Estimates for ideal, clean interfaces

{"compound": "film of Ir2P (100) on GaSe (0001) [P63/mmc]", "method": "ML-r2SCAN+rVV10", "remark": "this method failed a lab check: work of separation", "interfacial work of separation [J m-2]": 1.2}
{"compound": "film of TiGe2 (010) on MgMoN2 (0001)", "method": "ML-r2SCAN+rVV10", "remark": "this method failed a lab check: work of separation", "interfacial work of separation [J m-2]": 1.7}
{"compound": "film of CaAg (010) on RbHoSe2 (11-20)", "method": "ML-r2SCAN+rVV10", "remark": "this method failed a lab check: work of separation", "interfacial work of separation [J m-2]": 0.96}
{"compound": "film of Nb (111) on Pt2Si3 (10-10)", "method": "ML-r2SCAN+rVV10", "interfacial work of separation [J m-2]": 4.41}
{"compound": "Sb (0001) on top of wurtzite-structured AlN (10−10)", "method": "ML-r2SCAN+rVV10", "remark": "this method failed its lab check", "interfacial work of separation [J m-2]": 0.7}
{"compound": "Pm-3n V3Sn(110) on Fd-3m Si(110)", "method": "ML-r2SCAN+rVV10", "remark": "this method failed a lab check: work of separation", "interfacial work of separation [J m-2]": 4.9}
{"compound": "film of Ti2N (110) on HoAuSn (110)", "method": "ML-r2SCAN+rVV10", "remark": "this method failed a lab check: work of separation", "interfacial work of separation [J m-2]": 3.07}
{"compound": "P-6m2 WN(10-10) on P63/mmc Ti3Al(20-21)", "method": "ML-r2SCAN+rVV10", "interfacial work of separation [J m-2]": 4.34}
{"compound": "film of WTe2 (001) on V (111)", "method": "ML-r2SCAN+rVV10", "interfacial work of separation [J m-2]": 2.12}
{"compound": "film of Ta2C (0001) on NbIr3 (111)", "method": "ML-r2SCAN+rVV10", "interfacial work of separation [J m-2]": 6.08}
{"compound": "film of CoSi2 (111) on Ag (100)", "method": "ML-r2SCAN+rVV10", "interfacial work of separation [J m-2]": 2.22}
{"compound": "film of Ti3AlC (100) on W2B (211)", "method": "ML-r2SCAN+rVV10", "interfacial work of separation [J m-2]": 4.78}
{"compound": "film of V (110) on GaSb (110)", "method": "ML-r2SCAN+rVV10", "remark": "this method failed a lab check: work of separation", "interfacial work of separation [J m-2]": 2.76}
{"compound": "film of FePt (101) on LuN (100)", "method": "ML-r2SCAN+rVV10", "remark": "this method failed a lab check: work of separation", "interfacial work of separation [J m-2]": 1.66}
{"compound": "film of Ru5Si3 (010) on CaPtF6 (01-12)", "method": "ML-r2SCAN+rVV10", "remark": "this method failed a lab check: work of separation", "interfacial work of separation [J m-2]": 1.08}
{"compound": "film of IrO2 (100) on KPrTe2 (10-14)", "method": "ML-r2SCAN+rVV10", "remark": "this method failed a lab check: work of separation", "interfacial work of separation [J m-2]": 1.77}
{"compound": "film of WTe2 (001) on Pd2Si (10-10)", "method": "ML-r2SCAN+rVV10", "interfacial work of separation [J m-2]": 1.31}
{"compound": "R-3c TeO3(01-12) on Pnma ScAlO3(001)", "method": "ML-r2SCAN+rVV10", "interfacial work of separation [J m-2]": 2.76}
{"compound": "film of CuSe2 (001) on Ag2BaGeS4 (110)", "method": "ML-r2SCAN+rVV10", "remark": "this method failed a lab check: work of separation", "interfacial work of separation [J m-2]": 0.64}
{"compound": "Mg (0001) on top of BN (0001) (layered boron nitride type)", "method": "ML-r2SCAN+rVV10", "remark": "this method failed its lab check", "interfacial work of separation [J m-2]": 0.23}
{"compound": "Fm-3m VH2(111) on I4/mmm RbAgO(101)", "method": "ML-r2SCAN+rVV10", "remark": "this method failed a lab check: work of separation", "interfacial work of separation [J m-2]": 0.31}
{"compound": "film of Yb (111) on TiRu (100)", "method": "ML-r2SCAN+rVV10", "interfacial work of separation [J m-2]": 3.02}
{"compound": "Fm-3m DyH2(110) on Im-3m Ta(110)", "method": "ML-r2SCAN+rVV10", "interfacial work of separation [J m-2]": 2.43}
{"compound": "film of GaBO3 (10-11) on BeF2 (10-10)", "method": "ML-r2SCAN+rVV10", "interfacial work of separation [J m-2]": 1.03}